crystal; symmetry; system; method; remark; result
Ba3Lu2V2ZnH2O11; P-1; Zn migration by the vacancy mechanism, charge: 2, path: the easiest; ML-r2SCAN on a learned potential's paths; -; migration barrier 1.9 eV
Y2Ir5P2; P4/mmm; -; ML-r2SCAN; -; resistivity ρ at 300 K 36 uOhm cm
Ba₄Ca₃VF₁₄; P1; -; ML-r2SCAN; -; hole mass 41 m_0
elemental tin (Sn); I4₁/amd; dilute La impurity; ML-r2SCAN; -; solution energy relative to the elemental solute -1.6 eV
LaY₂Al₃O₉; C2; (100)-oriented surface; ML-r2SCAN; -; valence band maximum below the vacuum level 5.9 eV
ZnCrF₅; C2/c; (101)-oriented surface; ML-r2SCAN+U; -; surface energy 0.6 J m⁻²
Cs₃Rb₄Gd₂Y₂ReO₁₂; P1̄; -; ML-r2SCAN; without LO-TO splitting; top zone-centre optical mode 642 cm-1
AgS₂IO₈; C2/m; (101̄)-oriented surface; ML-r2SCAN; -; surface energy 0.2 J m⁻²
cubic InAs(100)/vacancy-ordered double perovskite Cs₂ZrCl₆(111); -; -; ML-r2SCAN+rVV10; this method failed a lab check; work per unit area to separate the interface into two free surfaces 0.2 J m⁻²
junction between Si and In₀.₄₃₇₅Al₀.₂₅Ga₀.₃₁₂₅P on GaAs(001); -; -; ML-HSE06+SOC; this method failed a lab check; valence-band edge of Si above that of In₀.₄₃₇₅Al₀.₂₅Ga₀.₃₁₂₅P 0.4 eV
Dy₂PdAg; Fm3̄m; (331)-oriented surface; ML-r2SCAN; -; WF 3.2 eV
KIn₃C₂; Pmmm; (112)-oriented surface; ML-r2SCAN; -; WF 3.3 eV